{"formula": "Ag18Zn3V9Al2Mg4", "sg": "P4/mmm", "xc": "ML-DFT (r2SCAN)", "cohesive energy with spin-orbit coupling [eV/atom]": 3.2}
{"formula": "PdCuZr2", "sg": "P4/mmm", "xc": "ML-DFT (r2SCAN)", "elastic constant (C11) [GPa]": 162}
{"formula": "HfB18Mo5W3", "sg": "Cmmm", "xc": "ML-DFT (r2SCAN)", "bulk over shear modulus": 1.4}
{"formula": "Th3Bi4", "sg": "I-43d", "xc": "ML-r²SCAN+rVV10", "Debye temperature of the mean phonon frequency [K]": 163}
{"formula": "amorphous Ge–As–Sb–Se (9 at.% Ge, 23 at.% As, 24 at.% Sb and 44 at.% Se)", "xc": "ML-r²SCAN+rVV10", "remark": "a learned potential made the glass", "mean coordination": 3}
{"formula": "TiMgSiO5", "sg": "C2/c", "xc": "ML-r²SCAN shifted to the HSE06 gap", "predicted onset above band gap [eV]": 0.16}
{"formula": "SnAl2BeO6", "sg": "Pnma", "xc": "ML-hybrid DFT (HSE06)", "density [g/cm³]": 5.0}
{"formula": "Zr3Te2Ga4", "sg": "C2/m", "xc": "ML-DFT (r2SCAN)", "volume [Å³ per atom]": 21}
{"formula": "CoInBa2O5", "sg": "Imma", "xc": "ML-DFT (r2SCAN)", "electron polaron binding [meV]": 215}
{"formula": "ZrTa2C3", "sg": "Immm", "xc": "ML-DFT (PBEsol)", "states at Fermi level [per eV per atom]": 0.28}
{"formula": "CuInTeS3", "sg": "P213", "xc": "ML-DD-r²SCANH with spin-orbit coupling", "excess of the least direct gap over the band gap by DD-r2SCANH [eV]": 0.03}
{"formula": "AgHg16Br10", "sg": "P4/n", "xc": "ML-hybrid DFT (HSE06)", "predicted band gap with spin-orbit coupling [eV]": 0.1}